Estimates for ideal, clean interfaces

* monoclinic niobium diarsenide (20-1)/hexagonal Zr5Si3(10-10) interface: ML-predicted r2SCAN+rVV10 work of separation 3.59 J/m²
* orthorhombic zirconium digermanide (001)/β′-TaRu(101) interface: ML-predicted r2SCAN+rVV10 work of separation 3.7 J/m²
* cubic silicon(100)/rock-salt potassium hydride (110) interface: ML-predicted r2SCAN+rVV10 work of separation 1.52 J/m²
* cubic TbHg(100)/hexagonal cadmium selenide (11-20) interface: ML-predicted r2SCAN+rVV10 (remark: this method failed a lab check: work of separation) work of separation 2.11 J/m²
* antifluorite magnesium silicide (110)/monoclinic strontium pyroborate (001) interface: ML-predicted r2SCAN+rVV10 work of separation 0.91 J/m²
* Pm-3m SrMg(110) on Fm-3m KBr(110): ML-predicted r2SCAN+rVV10 (remark: this method failed a lab check: work of separation) work of separation 0.38 J/m²
* L12 ThRh3(110)/orthorhombic niobium monoboride (010) interface: ML-predicted r2SCAN+rVV10 work of separation 5.36 J/m²
* orthorhombic AlGaN2(010) [wurtzite (10-10)]/wurtzite-stannite Cu2MgSiSe4(010) interface: ML-predicted r2SCAN+rVV10 work of separation 0.68 J/m²